Task: estimate the ML-r2SCAN result for a neutral V$_\text{Ag}$ center in Ag$_4$ScBi (P2/c).
Answer: change in total supercell magnetisation on introducing a vacancy 0.001 Bohr magnetons

Q: What does ML-r2SCAN give for a neutral V$_\text{N}$ center in ZrNa$_2$N$_2$ (P-3m1)?
A: The change in total supercell magnetisation on introducing a vacancy is 0.000 Bohr magnetons.